Approximate values from a learned model (not simulated directly):

ML-r2SCAN+rVV10 gives the (110) surface of K16BrV8Cr7H48 (space group Fm-3m) a surface energy σ of 0.78 J m-2.